According to ML-DFT (r2SCAN), triclinic SrAl2ZrO6 [P-1] has a predicted energy band gap of 5.15 eV.

According to ML-DFT (r2SCAN), monoclinic FrY(BH4)4 [Cm] has a G of 5.1 GPa.

According to ML-DD-RSH-CAM, N incorporated on the O sublattice (N_O) in orthorhombic CsTaB2O6 [Pmn2_1] (remark: further charges may be stable) has a transition level ε(-1/0) measured from the VBM of 3.83 eV.

According to ML-DFT (r2SCAN), a-HfO2 covered by crystalline Nb3TaC4 (remark: a learned potential made the glass; this method failed a lab check) has a Φ_m,eff of 4.05 eV.

According to ML-r2SCAN+rVV10 with HSE06 band edges, Cd (0001)/Ta3N5 (011) has an n-type Schottky barrier height of -0.03 eV.

At the ML-HSE06+SOC level, Ge/AlP0.75Sb0.25 on In0.75Al0.25As(001) (remark: this method failed a lab check) shows a valence band offset E_v(first layer) − E_v(second layer) of 0.88 eV.

At the ML-r2SCAN and HSE06 level, tetragonal Ca3Mn3P3ClF2 [P4/nmm] shows a static k value of 15.4.

At the ML-DFT (r2SCAN) level, the orthorhombic YPdAg4 (100) surface [Cmcm] shows a surface formation energy of 1.08 J m⁻².

According to ML-r2SCAN+rVV10 with HSE06 band edges, delafossite PtCoO2 (01-12) on monoclinic MgWO4 (010) (remark: this method failed a lab check) has an n-type Schottky barrier height of 1.22 eV.

According to ML-r2SCAN and r2SCAN+rVV10, trigonal As2S3 [P-3m1] has an electronic part of the relative permittivity (ε_el) of 17.5.

According to ML-DFT (r2SCAN), the hexagonal Sr10V6O25 (10-11) surface [P-6] has an ionization energy of 4.99 eV.

According to ML-r2SCAN+rVV10, amorphous SiO2-Ta2O5 (molar ratio 76.5:23.5) (remark: a learned potential made the glass) has a Young's modulus (Y) of 70 GPa.

According to ML-r2SCAN+rVV10, hexagonal ScPd2Ga [P6_3/mmc] has a compression modulus of 137 GPa.

According to ML-HSE06+SOC, the interface of In0.5625Al0.0625Ga0.375As with GaAs0.5Sb0.5, pseudomorphic on AlAs0.375Sb0.625(110) (remark: this method failed a lab check) has a valence band offset E_v(first layer) − E_v(second layer) of -0.39 eV.

At the ML-r2SCAN+rVV10 level, TiN (001)/BeAl2O4 (101) (remark: this method failed a lab check) shows a work of separation W_sep of 1.32 J m⁻².

According to ML-hybrid DFT (HSE06), triclinic C14H10ClN3O4 [P-1] has a predicted energy band gap of 2.90 eV.

According to an ML model of the study of adsorption in HSE06+D4 (starting from r2SCAN's structures), the tetragonal Pd5InSe (101) surface [P4/mmm] has a CH3 adsorption energy (HSE06+D4) of 0.52 eV.

At the ML-r2SCAN with HSE06 band edges level, ZrIr2 on top of Si (110) (remark: this method failed a lab check) shows an n-type Schottky barrier height of 0.51 eV.

According to ML-r2SCAN with hybrid band edges, a-Lu0.5Zr0.5O1.5N0.17 deposited on Ge (remark: a learned potential made the glass; this method failed a lab check) has a conduction-edge offset (barrier for electrons) of 2.30 eV.

At the ML-r2SCAN+rVV10 level, tetragonal Ra(OH)Cl·2H2O [P4/nmm] shows a CBM effective mass of 0.42 m_0.

According to ML-hybrid DFT (HSE06), AgCuCl2 [Cmcm] has a predicted energy band gap of 2.34 eV.

According to ML-DFT (r2SCAN), orthorhombic LaCo2Pt5 [Immm] has an intraband plasma frequency of 3.61 eV.

According to ML-r2SCAN+rVV10, SnS2 monolayer supported on Os (0001) has an unrelaxed W_sep of 5.95 J m⁻².

According to ML-r2SCAN+rVV10, a neutral F vacancy in SiPbF6 [P2/c] (F-rich) has an E_f of 5.70 eV.

According to ML-r2SCAN+rVV10, the rhombohedral KYS2 (10-14) surface [R-3m] has an ionization energy of 5.03 eV.

At the ML-r2SCAN+rVV10 level, Cr3MoW2S12 [Pmm2] shows a hole effective mass of 1.21 m_0.

According to ML-r2SCAN+rVV10, the orthorhombic AuSn4 (010)/monoclinic Ga2S3 (010) interface (remark: this method failed a lab check) has a work of separation W_sep of 0.54 J m⁻².

At the ML-DFT (r2SCAN) level, a neutral Te vacancy defect (Vac_Te) in trigonal Y6Al3Te2S [P3m1] (Te-rich chemical potentials) shows an E_f of 3.96 eV.

At the ML-DFT (r2SCAN) level, amorphous Ga0.97Mg0.03Ox (remark: a learned potential made the glass) shows a static k value of 11.1.

At the ML-r2SCAN+rVV10 with HSE06 band edges level, the rhombohedral AlF3 (10-11)/tetragonal ZnSnP2 (101) heterojunction shows a valence band offset E_v(film) − E_v(substrate) of -6.62 eV.

At the ML-DFT (r2SCAN) level, the hexagonal LaPt4In4 (10-10) surface [P6_3/mmc] shows a surface formation energy of 1.04 J m⁻².

At the ML-DFT (r2SCAN) level, orthorhombic Y16Cu8Ni7Pd [Cmme] shows a predicted energy band gap of 0.00 eV.